Surrogate-model predictions for materials that may not exist:

In-Ta-O glass (cation ratio In:Ta = 87:13) by ML-r²SCAN+rVV10 (remark: a learned potential made the glass) => E-modulus 106 GPa
InGa3Sb4Pt2Rh6 in R3m by ML-r²SCAN+rVV10 => bulk modulus 161 GPa